The following values are all machine-learning estimates of the named functional's results, rather than calculations or measurements. Some random noise has been added.

With ML-predicted DFT-HSE06, the complex binding energy (positive = bound) for neutral pair from neutral constituents for the B–Cu complex (B_{i}–Cu_{Mo}) in 2H-MoS2 is 3.7 eV.
Property: interstitial detachment energy (cost of moving the added interstitial far from the cluster, all species neutral); system: one Mn atom in an interstitial position added to a vacancy with three Sb on neighbouring lattice sites in silicon-I; ML-predicted DFT-HSE06 value: 2.1 eV.
Density functional theory with ML-predicted r²SCAN+rVV10 puts the relaxed work of separation for a film of Bi(0001) on ZrO2(001) (baddeleyite structure) with an amount of S equivalent to 0.67 ML at the interface (remark: this method failed a lab check: a work of adhesion's change between two substrates) at 0.35 J/m².
Within ML-predicted DFT-HSE06, the pair binding energy (neutral defects, isolated defects minus complex) for the vacancy-copper pair (V_Si–Cu_Zr) in zircon (ZrSiO4) comes to 1.5 eV.
System: Co(0001) on ZrO2(001) (baddeleyite structure) with 8.7e14 atoms/cm² of Cl where the two meet (remark: not checked against measurements); functional: ML-predicted DFT-r2SCAN; impurity-modified work of separation: 0.1 J/m².
For the Hf_i defect at the boundary between Ge(111) and a film of Ni2Si (Co2Si type) (remark: an idealized interface), the segregation energy (dopant energy at the best interface site minus that inside the semiconductor) at the ML-predicted DFT-r2SCAN level of theory is -2.8 eV.
The binding energy Eb (positive if bound) for neutral pair from neutral constituents for Au on Si's site next to In on Ge's site in zinc-blende SiGe (F-43m, an ordered alloy), according to ML-predicted DFT-HSE06, is about 0.78 eV.
For a single N interstitial at an interface site in the Yb/Si(001) stack (remark: an idealized interface), the ML-predicted DFT-r2SCAN bulk-to-interface transfer energy (dopant energy at the best interface site minus that in the semiconductor) is about -2.71 eV.
Q: What is the ML-predicted DFT-r2SCAN dopant segregation energy for a substitutional Be atom at the interface of Ge(110) with an overlayer of Ru (hcp) (remark: an idealized interface)? A: about -1.3 eV.
For the Y–Zr complex (Y_Si–Zr_i) in zinc blende Si0.5Ge0.5 (F-43m, no. 216, modeled as an ordered alloy), we find the ML-predicted DFT-HSE06 complex binding energy (> 0 is attractive) for neutral pair from neutral constituents to be 2.2 eV.
